Rough figures, taken from calculations and perturbed at random.

Estimated intergranular segregation free energy for the Al impurity in HCP Co at T = 800 K (approximate r²SCAN): about -0.2 eV.
Result for the Pt(S) alloy at 850 K, approximate r²SCAN level, intergranular segregation free energy: about -1.2 eV.
We report the approximate r²SCAN intergranular segregation free energy for I-doped Pd at 600 K as about -0.63 eV.
Evaluating the intergranular segregation free energy for the W(C) alloy at 700 K with approximate r²SCAN gives about -2.84 eV.
Question: For Cl-doped Ru at 400 K, what is the intergranular segregation free energy in approximate r²SCAN? Answer: about -1.8 eV.
Entry for the Ru(Ga) alloy at 800 K: approximate r²SCAN intergranular segregation free energy = about -0.5 eV.
With the approximate r²SCAN functional, the intergranular segregation free energy for the Ir(Ti) alloy at 450 K works out to -0.26 eV.
[approximate r²SCAN] The intergranular segregation free energy for the W(O) alloy at 700 K is -3.1 eV.
The approximate r²SCAN value of the intergranular segregation free energy for Ta in hcp Co at 800 K is about -0.4 eV.
Approximate r²SCAN predicts the intergranular segregation free energy for the Ni(Sc) alloy at 850 K to be -0.8 eV.
Approximate r²SCAN | the Cu(Ca) alloy at 550 K | intergranular segregation free energy | about -1.26 eV
